Approximate values from a learned model for possibly hypothetical materials.

According to ML-r2SCAN+U and HSE06, B1 F1 O4 Se1 (C2/c, No. 15) has a high-frequency relative permittivity of 2.5.
At the ML-r2SCAN+rVV10 with HSE06 band edges level, the GeSb2Te4(0001)/Si3Ge(112) [diamond structure (110)] heterointerface, coincidence cell 3 shows a valence band offset Ev(GeSb2Te4) − Ev(Si3Ge) of 0.3 eV.
According to ML-r²SCAN, the Hf3Rh5/InGaP2(110) interface has an interfacial energy σ of 0.5 J/m^2.
According to ML-r2SCAN+U and HSE06, Ca4 O7 V3 (R-3m, No. 166) has a total (electronic + ionic) dielectric constant of 11.
According to ML-r2SCAN+rVV10, Ag1 Bi1 Cu2 Te4 (I-4, No. 82) has an incompressibility of 51 GPa.
According to ML-r2SCAN with HSE06's shift, La0.96Hf0.04O1.52 glass (remark: a learned potential made the glass; this method failed a lab check) has a predicted Tauc gap of 4.9 eV.
At the ML-r2SCAN+rVV10 level, a dilute Te impurity in Bi (bismuth) (R-3m, No. 166) shows a solution energy relative to the elemental solute of -0.1 eV.
At the ML-r2SCAN+rVV10 level, MoC(10−11) covered by Al(001) (remark: this method failed a lab check) shows a work of separation (WoS) of 3.3 J/m^2.
At the ML-HSE06+D3 level, As3 Pd3 Sb3 Sr2 Te6 (Pna2_1, No. 33) shows a predicted bandgap energy of 0.5 eV.
At the ML-r²SCAN level, Bi4Si3O12 (I-43d) shows a formation energy per atom of -2.2 eV atom⁻¹.
At the ML-r2SCAN+rVV10 level, Ni(001) on Ta3N5(011) (pseudobrookite structure) (remark: this method failed a lab check) shows a work of separation (WoS) of 2.3 J/m^2.
According to ML-r²SCAN, K2 Li1 O12 Ta2 U1 (F222, No. 22) has a formation energy per atom of -2.6 eV atom⁻¹.
According to ML-r2SCAN, quasi-harmonic to first order, Na4Si23 (Pm-3n) has an average linear CTE at 300 K (r2SCAN) of 9 ppm/K.
According to ML-r2SCAN+rVV10, B0.46Al0.46Hf0.08OxNy glass (N/(N+O) = 0.13) (remark: a learned potential made the glass) has a volumetric mass density of 3.3 g/cm³.
According to ML-r2SCAN+rVV10 with HSE06 band edges, Fm-3m NbN(100) on Cmc21 Bi2GeO5(100) (remark: this method failed a lab check) has an n-type Schottky barrier of 0.7 eV.
At the ML-r²SCAN level, Lu(CH3ON)2(HCO2)3 (C2) shows an incompressibility of 40 GPa.